Approximate values: calculated results with some random noise added.

For the transition level above valence band (0/-1) of a Mg_Si-Ga_Si pair in alpha-quartz O₂Si, approximate HSE06 yields about 2.7 eV.
Modelling the NbGa₃/AlGaN₂ (0001) interface (remark: this method failed its lab check) with approximate r2SCAN with HSE06 band edges, one finds that the hole barrier is 1.79 eV.
We report the approximate r2SCAN metastable transition level above valence band (+1/0) for C on N's site next to Ca on Ga's site in wurtzite GaN (P63mc) as 0.3 eV.
Property: metastable transition level above valence band (-2/-3); system: the F_O defect in α-BeO (remark: some electrons of F_O(-3) may be the host's own); approximate HSE06 value: about 7.9 eV.
Applied to Al0.5Ga0.5Sb/Al0.625Ga0.375Sb on GaSb(001), approximate HSE06 with spin–orbit coupling gives the hole barrier from the first layer into the second as 0.15 eV.
Q: What is the approximate r2SCAN+rVV10 with HSE06 band edges conduction offset (film less substrate) for a trigonal Nd₂O₂S (01-11)/TiO₂ (112) [I4₁/amd] stack (remark: 4f levels left out)? A: about 1.49 eV.
Result for interstitial Mg diffusion in β-Ga₂O₃ (C2/m, q = +2), approximate HSE06 level, migration barrier (along [0 1 0]): 0.47 eV.
We consider the F interstitial at the interface between the Si layer and the underlying Si₀.₇₅Ge₀.₂₅(001) (impurity sheet density 1.66×10¹⁴ cm⁻²) (remark: the alloy is an ordered stand-in), for which the approximate r2SCAN segregation energy (from the interior of Si0.75Ge0.25) is about 0.0 eV.
For Fm-3m ScSe(100) on Pnma GeSe(100) (remark: this method failed a lab check: a barrier's change between two metals on one substrate), the electron barrier at the approximate r2SCAN+rVV10 with HSE06 band edges level of theory is about 0.28 eV.
If you need the lowest energy found relative to the nearest pair (charge -3, 5.67 Å apart) for B on Ga's site next to a vacancy of Ga in zinc-blende GaAs (F-43m) (remark: B_Ga–v_Ga can rearrange into a lower defect), approximate r2SCAN gives about 0.1 eV.
In the case of hexagonal Ti₅Si₃ (10-10)/orthorhombic CrB (010), the work of separation from approximate r2SCAN+rVV10 is about 5.10 J/m².
The short answer is that the approximate HSE06 metastable transition level above valence band (+1/0) for C on N's site next to Sc on Al's site in wurtzite AlN (P63mc) is 0.47 eV.
Within the approximate r2SCAN+rVV10 with HSE06 band edges approximation, the conduction offset (film less substrate) for a trigonal HfS₂ (0001)/monoclinic Ga₂S₃ (010) stack takes the value -2.85 eV.
